ML-r²SCAN+rVV10 with HSE06 band edges gives antisite In on the Ag sublattice (In_Ag) in AgIn2PS2 (I-4m2, no. 119) (growth conditions giving the lowest defect formation energy) (remark: further charges may be stable) a formation energy with Fermi level in mid gap of -0.03 eV.

ML-r²SCAN+rVV10 predicts that tetragonal Si3Ge(110) [diamond structure (100)]/monoclinic As2Te3(201) (remark: this method failed a lab check) has a work of separation of 1.16 J/m².

ML-r²SCAN+rVV10 gives amorphous Zr58Y42 oxynitride with 87% N (remark: a learned potential made the glass) a Young's modulus of 130 GPa.

ML-r²SCAN gives SrCd7O8 (Pm, no. 6) an energy of formation of -1.41 eV per atom.

an ML model of the study of a defect (r²SCAN, against HSE06's band edges) predicts that interstitial Li in SbTaO4 (P-1) (remark: further charges may be stable) has a defect's formation energy in mid-gap, under the growth that favours it of 0.68 eV.

ML-r²SCAN predicts that the (100) surface of SnTa4O11 (P2/c) has a surface energy of 0.47 J/m².

ML-r²SCAN+rVV10 gives In(101) on HfC(110) (remark: this method failed a lab check) a work of separation of 2.80 J/m².

ML-r²SCAN gives the (10-10) surface of RbAg2SbS4 (P3_221, no. 154) a surface energy of 0.24 J/m².